Calculated results with some random noise added

| formula | symmetry | system | functional | remark | result |
|---|---|---|---|---|---|
| alpha-aluminum oxide | R-3c, rhombohedral | yttrium substitutional on aluminum next to a magnesium substitutional on aluminum | approximate HSE06 | - | E_b (positive means attraction) for (Mg_Al–Y_Al)^{+} from Mg_Al^{0} + Y_Al^{+} 0.38 eV |
| baddeleyite-type hafnia | - | nitrogen interstitial next to the hydrogen interstitial | approximate HSE06 | H_i–N_i(-2) can rearrange into a lower defect; the host may rearrange around H_i–N_i(-2); the host may rearrange around H_i–N_i(-4); H_i–N_i(-4) may not be converged; H_i–N_i can rearrange into a lower defect | (2-/4-) level relative to the valence band maximum 5.32 eV |
| 4H-silicon carbide | - | nitrogen interstitial next to the nitrogen interstitial | approximate HSE06 | N_i can rearrange into a lower defect | E_b (positive means attraction) for (N_i–N_i)^{0} from N_i^{0} + N_i^{0} 2.55 eV |
| β-silicon nitride | - | interstitial antimony (Sb_i) diffusion, q=+1 | approximate r2SCAN | - | [0 0 1] migration barrier 0.1 eV |
| alpha-quartz silicon dioxide | P3221, trigonal | magnesium substitutional on silicon next to a carbon substitutional on oxygen | approximate HSE06 | - | (0/-) level relative to the valence band maximum 4.84 eV |
| wurtzite aluminum nitride | P63mc, hexagonal | nitrogen self-interstitial next to the nitrogen self-interstitial | approximate HSE06 | - | (2+/+) level's depth below the conduction band minimum 3.54 eV |
| HfZrO4 | Pc | Sc on Hf's site next to Sc on Hf's site, an ordered alloy | approximate HSE06 | the host may rearrange around Sc_Hf–Sc_Hf(+1); the host may rearrange around Sc_Hf(+1) | E_b (positive means attraction) for (Sc_Hf–Sc_Hf)^{+} from Sc_Hf^{0} + Sc_Hf^{+} 0.85 eV |
| wurtzite gallium(III) nitride | P63mc, hexagonal | boron substitutional on gallium next to an aluminum substitutional on gallium | approximate HSE06 | - | E_b (positive means attraction) for neutral pair from neutral constituents 0.33 eV |